Rough figures, taken from calculations and perturbed at random.

We consider Sn for Si in the film (site 10, with 5 Ti and 3 Si as neighbours) at a contact of amorphous Ti0.50Si0.50 on Si, wide sample 6, for which the approximate HSE06+SOC segregation energy ΔE_seg vs. bulk is about 0.54 eV.
We consider As on the Ga site neighboring a Se atom occupying an As lattice site in gallium monoarsenide (GaAs) (remark: at or just beyond a band edge in HSE06), for which the approximate HSE06 (+/-) CTL below the CBM is 0.57 eV.
The approximate HSE06 result for the E_b (energy released on pairing) for neutral defects of a B atom occupying a C lattice site neighboring a Si vacancy in β-carborundum (remark: B_C–v_Si(0) can rearrange into a lower defect; v_Si can rearrange into a lower defect) is about 1.7 eV.
The predicted (2+/+) CTL below the CBM for a Cl atom occupying an O lattice site neighboring a Ti atom occupying a Ga lattice site in monoclinic gallia, using approximate HSE06, is 1.0 eV.
Modelling Pb incorporated on Ge or Si sites at the boundary between the Si0.5Ge0.5 layer and the underlying Si(001) (sheet concentration of 1.69×10¹⁴ atoms/cm²) (remark: the alloy is an ordered stand-in) with approximate r²SCAN, one finds that the dopant energy at the interface relative to that in bulk Si0.5Ge0.5 is about -0.02 eV.
At the approximate r2SCAN+rVV10 with HSE06 band edges level, the valence-band edge of HfS2 above that of BiOI for 1L-BiOI/1L-HfS2 (remark: this method failed a lab check: barrier for holes) is 0.0 eV.
For a system consisting of an Al atom occupying a Hf lattice site neighboring a F atom occupying an O lattice site in ferroelectric orthorhombic hafnium dioxide, the approximate HSE06 (0/2-) CTL below the CBM is 0.4 eV.
